Estimates, from a fitted model

# ML-estimated bulk modulus [GPa]; ML-estimated thermal conductivity [W/(m K)]; ML-estimated melting temperature [K]; ML-estimated characteristic Debye temperature [K]; ML-estimated enthalpy of formation [eV/atom]
Sr3Nb2CoO9 = 151 1.95 2049 460 -2.98
KPHgO$_{4}$ = 54 1.59 1014 270 -2.01
Ho$_{2}$CoPt$_{2}$O$_{8}$ = 187 3.21 1854 360 -2.08
Sc$_{2.4}$In$_{3.6}$IrO$_{12}$ = 177 3.88 1727 450 -2.29
GdRu$_{3}$N$_{0.035}$C$_{0.315}$ = 187 11.1 1891 280 -0.22
Na$_{2}$Bi$_{6}$SeO$_{12}$ = 47.0 0.88 1037 220 -1.32
Er$_{2}$(WO$_{4}$)$_{3}$ = 73 2.41 1483 300 -2.75
Se$_{2}$Sr = 47.0 1.75 1363 230 -1.54